# Predictions of a model fitted to DFT for real and hypothetical materials

When Te on In's site in NaLiIn2Te4 (P-1) (in the growth that favours it most) is calculated with ML-r2SCAN+rVV10 with HSE06 band edges (remark: further charges may be stable), the formation energy with Fermi level in mid gap is 1.33 eV.
When tetragonal Zr3CO4 (P42/mmc, No. 131) is calculated with ML-r2SCAN+U, the mean linear thermal expansion at 300 K is 6.7 ppm/K.
We ran ML-rev-vdW-DF2 on sulphotsumoite (Bi3Te2S) and found that its energy of formation is -0.21 eV/atom.
When Sr12Zn4Pd3PtSe24 (P21) is calculated with ML-r²SCAN, the hole mass is 3.4 m_e.
We ran ML-r2SCAN+rVV10 with HSE06 band edges on R-3 CaSnO3(0001) on P42/mnm SnO2(110), fit 3 and found that its valence offset (film less substrate) is 2.16 eV.
We ran ML-r2SCAN+rVV10 on melt-quenched amorphous Se-S (22 at.% S, balance Se) (remark: a learned potential made the glass) and found that its Young's modulus is 10.8 GPa.
We ran ML-r²SCAN on tetragonal Sr3ScGa4 (P4/mmm, No. 123) and found that its predicted band gap is 0.00 eV.
We ran ML-r2SCAN+rVV10 on a film of P-3m1 barium magnesium niobate (0001) on F-43m titanium nickel tin (100) (remark: this method failed a lab check) and found that its work of separation is 1.37 J/m².
When a neutral N vacancy defect (Vac(N)) in tetragonal KTi7MnN9 (P4/m, No. 83) (N-rich) is calculated with ML-r²SCAN, the defect formation energy is 2.02 eV.
When melt-quenched amorphous aluminum indium boron oxide (Al0.54In0.25B0.21O1.5) is calculated with ML-r2SCAN+rVV10 (remark: a learned potential made the glass), the density is 4.04 g/cm³.
When monoclinic CuTiNbS4 (Pm, No. 6) is calculated with ML-r²SCAN, the bulk modulus is 76 GPa.
We ran ML-r²SCAN on MgAl6B6 (Pmmm) and found that its predicted band gap is 0.00 eV.
When In3Ni on amorphous HfSiO4 with 7 O/nm² between them is calculated with ML-r²SCAN (remark: a learned potential made the glass; this method failed a lab check), the effective work function is 4.99 eV.
We ran ML-r2SCAN with HSE06 band edges on a La-on-Ba substitution (La(Ba)) in hexagonal Ba3(BO3)As (P63/mmc, No. 194) (in the growth that favours it most) (remark: further charges may be stable) and found that its formation energy with Fermi level in mid gap is -0.08 eV.
We ran an ML model of the study of a defect (r2SCAN, against HSE06's band edges) on a substitutional Nd impurity at the Ge site in Ag2GeTe3 (Cmc2_1) (remark: further charges may be stable) and found that its defect's formation energy in mid-gap, under the growth that favours it is 1.76 eV.
We ran ML-r2SCAN+rVV10 on TiV2Cl4O17 (I4/m) and found that its predicted band gap is 1.26 eV.